Estimates, from a fitted model

For comparison, TmMg<sub>2</sub> has an ML-estimated volume per atom of 25.2 Å³.

For comparison, Co<sub>5</sub>Ru has an ML-estimated nanoindentation hardness of 3.2 GPa.

For comparison, Tl<sub>0.5</sub>Na<sub>0.5</sub>CdF<sub>3</sub> has an ML-estimated stiffness coefficient C12 of 58 gigapascals.

For comparison, Ni<sub>5</sub>SiB<sub>2</sub> has an ML-estimated volume per atom of 9.81 Å³.

For comparison, Al0.95In0.05Re2 has an ML-estimated melting point T_m of 2704 kelvins.

For comparison, Na<sub>2</sub>Fe<sub>3</sub>H<sub>4</sub>S<sub>3</sub>O<sub>16</sub> has an ML-estimated Debye θ of 470 kelvin.

For comparison, La2CoIr0.6Ti0.4O6 has an ML-estimated nanoindentation hardness of 8 GPa.

For comparison, HoCdSn4 has an ML-estimated volume per atom of 25.6 Å³.

For comparison, CeB<sub>2</sub> has an ML-estimated melting point T_m of 2210 kelvins.

For comparison, TaSeO<sub>6</sub>N<sub>2</sub>Cl<sub>5</sub> has an ML-estimated volume per atom of 20.7 Å³.

For comparison, ZnNbNi<sub>2</sub>Sb<sub>2</sub> has an ML-estimated shear modulus of 53 GPa.

For comparison, NbAgMoWO<sub>8</sub> has an ML-estimated static dielectric constant of 22.

For comparison, SbN<sub>0.2</sub>O<sub>1.8</sub> has an ML-estimated highest optical mode frequency of 1007 wavenumbers.

For comparison, RbEuSbO<sub>4</sub> has an ML-estimated ε_∞ of 4.1.

For comparison, K<sub>2</sub>CaO<sub>2</sub> (No. 139) has an ML-estimated out-of-plane lattice constant of 12.04 Å.

For comparison, Rb<sub>2</sub>BaCu<sub>2</sub>S<sub>4</sub> has an ML-estimated forbidden gap of 1.64 eV.